Rough figures, taken from calculations and perturbed at random

[approximate HSE06] 4H-SiC, substitutional scandium on the silicon sublattice beside substitutional fluorine on the carbon sublattice: E(+1/0) − E_VBM = 1.49 eV
[approximate HSE06] polar orthorhombic HfO2, N_O-Ta_Hf pair (remark: some electrons of N_O–Ta_Hf(-3) may be the host's own): binding energy (positive if they attract) (N_O(-1) + Ta_Hf(-2) → N_O–Ta_Hf(-3)) = -0.04 eV
[approximate HSE06] alpha-Al2O3, Cl atom occupying an O site paired with a F_O substitution (remark: a lower state of Cl_O–F_O(+3) may be missing): thermodynamic charge transition level (+3/+2) from the valence band = 0.66 eV
[approximate HSE06] cubic BN, substitutional C on the N site and the B monovacancy side by side (remark: C_N–v_B(-3) may not be converged; C_N–v_B can rearrange into a lower defect): transition level above valence band (-2/-3) = 4.73 eV